Estimates from a network trained on simulations for real and hypothetical materials (not simulated directly)

[ML-DFT-r2SCAN] amorphous SiO2/HfO2 with a mixed-oxide dipole layer (75% Ge, 25% Ti) (remark: a learned potential made the glass; this method failed a lab check; the HfO2 is largely crystalline): shift in threshold voltage = -0.070 V
[ML-DFT-r2SCAN] Au3 Ge1 Pd8 Y1 [P1], single Ge ↔ Pd site swap, charge: 0: close anti-site pair energy = 1.06 eV
[ML-r²SCAN on a learned potential's paths] HfSi2 (hafnium disilicide) [P6422], Si vacancy hopping, path: the easiest: E_mig = 0.31 eV
[ML-r²SCAN+rVV10 with HSE06 band edges] P42/mnm TiO2(110) deposited on I4/mmm Sr3Ti2O7(001): band offset VBM(TiO2) − VBM(Sr3Ti2O7) = -1.71 eV